Estimates from a network trained on simulations for possibly hypothetical materials (not first-principles results):

Task: estimate the ML model of a dielectric-dependent hybrid with spin–orbit coupling result for the SrZrO3/PbHf0.25Ti0.75O3 heterojunction grown on KNbO3(001) (remark: this method failed a lab check).
Answer: VBM of SrZrO3 relative to PbHf0.25Ti0.75O3 -1.47 eV

Q: What does ML-r2SCAN+rVV10 with HSE06 band edges give for BiOBr monolayer contacted by V(110) (remark: this method failed a lab check)?
A: The n-type Schottky barrier is -0.59 eV.

Task: estimate the ML-r²SCAN result for Rb2SeO3 (space group P321).
Answer: total (electronic + ionic) dielectric constant 6.45

Task: estimate the ML-HSE result for LiVO2(OH)2 (space group No. 15).
Answer: predicted band gap Eg 4.71 eV

Task: estimate the ML-r²SCAN result for YHf (001) (space group No. 129).
Answer: γ_surf 0.85 J/m^2

Task: estimate the ML model of the study of a defect (r2SCAN, against HSE06's band edges, with one trapped carrier's self-interaction removed) result for H in an interstitial position (H_{i}) in Ag6SiO4(SO4) (space group No. 141) (remark: further charges may be stable).
Answer: defect formation energy (DFE) with EF at the center of the band gap, under defect-favoring growth conditions 1.11 eV

Q: What does ML-r²SCAN give for Y3Si (001) (space group No. 59)?
A: The vacuum work function is 3.07 eV.

Task: estimate the ML-r²SCAN result for Sc2Rh3Ir3 (space group No. 47).
Answer: formation energy -0.66 eV/atom

Q: What does ML-r2SCAN with HSE06's shift give for non-crystalline Si0.45Zn0.27B0.19Ge0.09O1.635 (remark: a learned potential made the glass; this method failed a lab check)?
A: The predicted Tauc gap is 4.89 eV.

Task: estimate the ML-r2SCAN+rVV10 with HSE06 band edges result for SiO2(001) [P41212]/BaCeO3(010).
Answer: VBM of SiO2 relative to BaCeO3 -2.19 eV

Task: estimate the ML-r2SCAN with HSE06's shift result for amorphous La49Hf38Al13 oxide (remark: a learned potential made the glass; this method failed a lab check).
Answer: predicted Tauc gap 5.48 eV

Q: What does ML-r²SCAN give for Ba3MgGe2O8 (space group No. 164)?
A: The r2SCAN high-frequency relative permittivity is 3.45.

Task: estimate the ML-r2SCAN+rVV10 result for non-crystalline Ta0.19Ge0.39Sb0.26Se0.16 (remark: a learned potential made the glass).
Answer: modulus of elasticity 59 GPa

Q: What does ML-r²SCAN give for Pd9AuZn2 (101) (space group No. 123)?
A: The vacuum work function is 4.87 eV.

Task: estimate the ML-HSE result for CeAc4N5 (space group I4).
Answer: predicted band gap Eg 0.03 eV

Q: What does ML-r²SCAN give for HfV2 (space group P63/mmc)?
A: The bulk resistivity at room temperature is 161 micro-ohm cm.